Surrogate-model predictions

Compound, Space group, Case, Theory, Remark, Result
3C-silicon carbide, -, "P interstitial migration, neutral charge state", ML-estimated r2SCAN, -, migration barrier 1.46 eV
m-hafnia, -, nearest-neighbor C_{Hf}–In_{Hf} pair, ML-HSE06, -, binding energy of the complex for neutral defects (positive = bound) 0.97 eV
monoclinic zirconium dioxide, #14, nearest-neighbor S_{O}–Ta_{Zr} pair, estimated HSE06, shallow levels aren't counted, trap level E_t − E_v (7+/5+) 0.81 eV
wurtzite GaN, P63mc, interstitial Ga next to interstitial Ga, ML-estimated HSE06, shallow levels aren't counted, trap depth E_c − E_t (5+/4+) 2.36 eV
diamond cubic Si, Fd-3m, Cd on Si's site next to interstitial Co, ML-HSE06, shallow levels aren't counted, trap level E_t − E_v (+/0) 0.24 eV